None of the values below was calculated or measured; each is a machine-learned estimate of what the named method would yield. Some random noise has been added.

The binding energy (positive if they attract) (between neutral defects) for Zr on Ti's site next to interstitial Al in anatase TiO2 (I41/amd), according to estimated hybrid DFT (HSE06), is 0.55 eV.
When a dopant-vacancy complex of composition Ge4V in silicon (Si) (remark: all defects neutral) is treated with estimated hybrid DFT (HSE06), the total binding energy is 1.96 eV.
This section concerns one zinc atom in place of a host Si atom at an interface site in the LaPd$_3$/silicon (100) stack (remark: an idealized interface), whose best-site segregation energy (interface minus semiconductor interior) in estimated DFT (r2SCAN) is -2.17 eV.
Note on tungsten (110) on B-terminated hafnium diboride (0001) with 5.9 atoms/nm² of carbon trapped beneath the film (remark: this method has passed no lab check, and failed one on pairs that react): interfacial work of separation with estimated r²SCAN+rVV10 is 3.97 J/m^2.
When an interface between palladium and SiGe (100) containing interstitial tantalum (remark: an idealized interface) is treated with estimated DFT (r2SCAN), the interfacial segregation energy (energy at the preferred interface site, taking the semiconductor interior as zero) is -1.9 eV.
Question: For As on Si's site next to interstitial Ta in zinc-blende SiGe (F-43m, an ordered alloy), what is the binding energy (positive if they attract) (between neutral defects) in estimated hybrid DFT (HSE06)? Answer: about 0.2 eV.
